| Compound | Theory | Remark | Electron barrier [eV] |
|---|---|---|---|
| Ti₀.₇Sr₀.₃O₁.₇/GaN interface | ML-r²SCAN with hybrid band edges | a learned potential made the glass; this method failed a lab check | 1.18 |
| Ga₀.₇Nd₀.₃O₁.₅/1L WSe₂ interface | ML-r²SCAN with hybrid band edges | a learned potential made the glass; this method failed a lab check; 4f levels left out | 0.74 |